{"compound": "Th3N4(0001) (R-3m) covered by ScNiSb(110) (F-43m)", "method": "ML-r²SCAN+rVV10 with HSE06 band edges", "barrier height for holes going from ScNiSb to Th3N4 [eV]": 1.39}
{"compound": "WO3(010)–CuAu(101) interface", "method": "ML-r²SCAN+rVV10", "remark": "this method failed a lab check", "work of separation [J m-2]": 0.57}
{"compound": "Na13Pb2", "space_group": "P-1, triclinic", "method": "ML-r²SCAN, quasi-harmonic to first order", "r²SCAN orientation-averaged coefficient of linear thermal expansion at 300 K [ppm/°C]": 38.1}
{"compound": "ErBi/Ga2AsP(110)", "method": "ML-DFT-r2SCAN", "interfacial energy γ [J m-2]": 0.23}
{"compound": "a-Te0.71S0.18Sb0.11", "method": "ML-r²SCAN+rVV10", "remark": "a learned potential made the glass", "Young modulus [GPa]": 19.2}
{"compound": "MgFeF5", "space_group": "C2/c, monoclinic", "method": "ML-r²SCAN+U", "effective hole mass [m_e]": 8.7}
{"compound": "Cu2Au6Al", "space_group": "C2/m, monoclinic", "method": "ML-DFT-r2SCAN", "remark": "without LO-TO splitting", "highest phonon wavenumber at q = 0 (without LO–TO splitting) [cm-1]": 256}
{"compound": "a-Si0.35Sn0.31Zn0.3Al0.04Ox", "method": "ML-DFT-r2SCAN", "remark": "a learned potential made the glass", "static dielectric constant ε0": 9.6}
{"compound": "Re(10-10) contact to ZrNCl monolayer", "method": "ML-r²SCAN+rVV10 with HSE06 band edges", "remark": "this method failed a lab check", "n-SBH [eV]": 0.10}
{"compound": "Ba8BiRu15O48", "space_group": "Cm", "method": "ML-r²SCANh", "estimated energy gap [eV]": 1.18}
{"compound": "CaZrAl2W2O12", "space_group": "R-3m, rhombohedral", "method": "ML-DFT-r2SCAN", "high-frequency dielectric constant": 4.05}
{"compound": "Hf", "space_group": "P63/mmc", "system": "dilute Fe solute", "method": "ML-DFT-r2SCAN", "solution energy relative to the elemental solute [eV]": 1.12}
{"compound": "(001) B2SeS2 surface", "space_group": "P-4m2, tetragonal", "method": "ML-r²SCAN+rVV10", "γ_surf [J m-2]": 0.47}
{"compound": "RbAgBeBr4", "space_group": "P21/m, monoclinic", "method": "ML-DFT-HSE06", "estimated energy gap [eV]": 4.41}
{"compound": "Fe2Po2O7", "space_group": "Fd-3m, cubic", "method": "ML-r²SCANh", "remark": "without LO-TO splitting", "highest phonon wavenumber at q = 0 (without LO–TO splitting) [cm-1]": 667}
{"compound": "amorphous La88Zr12 oxynitride with 66% N", "method": "ML-r²SCAN+rVV10", "remark": "a learned potential made the glass", "Young modulus [GPa]": 67}
{"compound": "a-Te0.46Sb0.31S0.23", "method": "ML-r²SCAN+rVV10", "remark": "a learned potential made the glass", "formation energy E_f [eV per atom]": -0.05}
{"compound": "(10-11) Cu2VTe2 surface", "space_group": "R-3m, rhombohedral", "method": "ML-r²SCAN+rVV10", "ionisation energy [eV]": 4.58}
{"compound": "a-Al0.48Si0.24Sb0.17As0.11", "method": "ML-r²SCAN with HSE06's shift", "remark": "a learned potential made the glass; this method failed a lab check", "estimated optical band gap Eg from the Tauc plot [eV]": 1.40}
{"compound": "Yb2S2(S2)", "space_group": "Immm, orthorhombic", "method": "ML-DFT-r2SCAN", "remark": "without LO-TO splitting", "highest phonon wavenumber at q = 0 (without LO–TO splitting) [cm-1]": 446}
{"compound": "In0.6875Ga0.3125As/AlAs0.3125Sb0.6875 on InP(001)", "method": "ML-HSE06 + SOC", "remark": "this method failed a lab check", "barrier height for holes going from In0.6875Ga0.3125As to AlAs0.3125Sb0.6875 [eV]": -0.15}
{"compound": "(112) CaGe5 surface", "space_group": "P4/mmm, tetragonal", "method": "ML-DFT-r2SCAN", "γ_surf [J m-2]": 0.50}
{"compound": "BaMg(CO3)2", "space_group": "R-3c, rhombohedral", "system": "Zn_Mg", "method": "ML-r²SCAN with HSE06 band edges", "remark": "further charges may be stable", "transition level ε(0/-) measured from the VBM [eV]": 5.64}
{"compound": "Hf5Si3 on Si(001), with segregated Pt", "method": "ML-r²SCAN with HSE06 band edges", "remark": "this method failed a lab check", "n-SBH [eV]": 0.43}
{"compound": "C14H12N4", "space_group": "P-1", "method": "ML-r²SCAN+rVV10", "formation energy from the elements [eV per atom]": 0.04}
{"compound": "Cu2SiS3(010) (Cc) contacted by NiAl(110) (Pm-3m)", "method": "ML-r²SCAN+rVV10 with HSE06 band edges", "remark": "this method failed a lab check", "n-SBH [eV]": 1.41}
{"compound": "ZrZn on InP(001)", "method": "ML-DFT-r2SCAN", "interfacial energy γ [J m-2]": -0.55}
{"compound": "Co(10-10) contact to Sb2Te3 monolayer", "method": "ML-r²SCAN+rVV10", "work per unit area to rigidly separate the interface [J m-2]": 2.26}
{"compound": "Ru2Si/InP(001)", "method": "ML-DFT-r2SCAN", "interfacial energy γ [J m-2]": 0.71}
{"compound": "NaCdBr3", "space_group": "R-3, rhombohedral", "method": "ML-r²SCAN+rVV10", "me* [m_e]": 0.34}
{"compound": "a-HfO2 with an Al3Ta overlayer, interfacial oxygen 4.5 nm⁻²", "method": "ML-DFT-r2SCAN", "remark": "a learned potential made the glass", "unrelaxed Wad [J m-2]": 2.82}
{"compound": "Ba5Ge2Te2", "space_group": "R-3c, rhombohedral", "method": "ML-r²SCAN+rVV10", "me* [m_e]": 1.06}